Formula, Space group, System, Method, Remark, Result
Sc2H3F3, R32, (10-11) surface, ML-DFT (r2SCAN), -, ionization potential 6.01 eV
cubic calcium cadmium gallium oxide (Ca3Cd3Ga4O12), "Fd-3m, cubic", "Cd–O antisite pair, charge: 0", ML-DFT (r2SCAN), -, close anti-site pair energy 6.54 eV
"melt-quenched amorphous HfO2–La2O3–SrO (78.9 mol% HfO2, 11.1 mol% La2O3, 10 mol% SrO)", -, -, ML-DFT (r2SCAN), a learned potential made the glass, static k value 19.4
hexagonal Tm3Zr28Ge3Ir21Ru9, "P6/mmm, hexagonal", -, ML-optB86b-vdW, 4f levels left out, predicted VBM–CBM gap 0.00 eV
rhombohedral Sn6MnRu3Al2O2, "R-3m, rhombohedral", -, ML-DFT (PBEsol), -, E_f -0.59 eV per atom
cubic GaSb(110) on top of Ruddlesden-Popper Ca3Ti2O7(100), -, -, ML-r²SCAN+rVV10, this method failed a lab check, work of interfacial separation 0.51 J m⁻²
cubic Li26H16O6, "P-43n, cubic", -, ML-r²SCAN+rVV10, -, CBM effective mass 2.35 mₑ
Hf3InC2 MAX phase, -, (10-12) surface, ML-DFT (r2SCAN), -, WF 3.57 eV